Estimated by a model fitted to DFT

{"formula": "cubic CdF2(111) on cubic KMgF3(100)", "xc": "surrogate r²SCAN+rVV10", "work of separation (WoS) [J/m²]": 0.63}
{"formula": "Pbcm PbO(100) on Fd-3m Si(110)", "xc": "surrogate r²SCAN+rVV10", "work of separation (WoS) [J/m²]": 0.43}
{"formula": "Fm-3m Rh2P(111) on P63/mcm Sc5Si3(0001)", "xc": "surrogate r²SCAN+rVV10", "work of separation (WoS) [J/m²]": 3.28}
{"formula": "P6/mmm LaCu2(0001) on P63/mmc Li3As(0001)", "xc": "surrogate r²SCAN+rVV10", "remark": "this method failed a lab check: work of separation", "work of separation (WoS) [J/m²]": 1.46}
{"formula": "CuAu-type NbIr(101) on cubic TiN(100)", "xc": "surrogate r²SCAN+rVV10", "work of separation (WoS) [J/m²]": 3.19}
{"formula": "P63/mmc Mg(10-10) on P21/c TaON(100)", "xc": "surrogate r²SCAN+rVV10", "remark": "this method failed a lab check: work of separation", "work of separation (WoS) [J/m²]": 1.5}
{"formula": "Pnma CoB(001) on I4/m Ga2Te5(100)", "xc": "surrogate r²SCAN+rVV10", "remark": "this method failed a lab check: work of separation", "work of separation (WoS) [J/m²]": 2.34}
{"formula": "cubic HfC(100) on tetragonal HgCdTe2(001) [zincblende (100)]", "xc": "surrogate r²SCAN+rVV10", "remark": "this method failed a lab check: work of separation", "work of separation (WoS) [J/m²]": 0.76}
{"formula": "β-MoTe2(001) on rhombohedral NaInSe2(01-12)", "xc": "surrogate r²SCAN+rVV10", "remark": "this method failed a lab check: work of separation", "work of separation (WoS) [J/m²]": 0.2}
{"formula": "P4/mmm Ba2Nb5O9(001) on F-43m ZnTe(110)", "xc": "surrogate r²SCAN+rVV10", "remark": "this method failed a lab check: work of separation", "work of separation (WoS) [J/m²]": 0.68}
{"formula": "Cmcm ScGe(010) on P21/m ZrTe3(001)", "xc": "surrogate r²SCAN+rVV10", "work of separation (WoS) [J/m²]": 1.31}
{"formula": "hexagonal WC(11-20) on tetragonal CuAl2(110)", "xc": "surrogate r²SCAN+rVV10", "work of separation (WoS) [J/m²]": 3.63}
{"formula": "hexagonal Mg(10-10) on tetragonal Hf2Ge(112)", "xc": "surrogate r²SCAN+rVV10", "work of separation (WoS) [J/m²]": 2.39}
{"formula": "Fm-3m ThN(110) on Pnnm CrB4(001)", "xc": "surrogate r²SCAN+rVV10", "work of separation (WoS) [J/m²]": 2.59}
{"formula": "cubic MgAg(110) on α-Th(111)", "xc": "surrogate r²SCAN+rVV10", "work of separation (WoS) [J/m²]": 1.95}
{"formula": "cubic MgTe2(100) on tetragonal CaMoO4(112)", "xc": "surrogate r²SCAN+rVV10", "work of separation (WoS) [J/m²]": 0.6}
{"formula": "F-43m CdTe(110) on P42/mnm MnF2(100)", "xc": "surrogate r²SCAN+rVV10", "work of separation (WoS) [J/m²]": 0.44}
{"formula": "α-W(111) on tetragonal MoB(001)", "xc": "surrogate r²SCAN+rVV10", "work of separation (WoS) [J/m²]": 4.74}
{"formula": "β-Co(100) on hexagonal Ta2AlC(0001)", "xc": "surrogate r²SCAN+rVV10", "work of separation (WoS) [J/m²]": 5.32}
{"formula": "cubic SrMg(100) on trigonal Li2ZrF6(10-10)", "xc": "surrogate r²SCAN+rVV10", "remark": "this method failed a lab check: work of separation", "work of separation (WoS) [J/m²]": 0.37}
{"formula": "TiSi2(021) (Cmcm) on orthorhombic Ba2ZnSb2(110)", "xc": "surrogate r²SCAN+rVV10", "remark": "this method failed a lab check: work of separation", "work of separation (WoS) [J/m²]": 0.9}
{"formula": "cubic Laves phase YRh2(100) on cubic BN(100)", "xc": "surrogate r²SCAN+rVV10", "remark": "this method failed a lab check: work of separation", "work of separation (WoS) [J/m²]": 3.32}
{"formula": "P4/mcc TaTe4(100) on R-3m KYS2(0001)", "xc": "surrogate r²SCAN+rVV10", "remark": "this method failed a lab check: work of separation", "work of separation (WoS) [J/m²]": 0.3}
{"formula": "orthorhombic Cu2SnTe3(101) on cubic Laves phase MgCu2(111)", "xc": "surrogate r²SCAN+rVV10", "work of separation (WoS) [J/m²]": 1.55}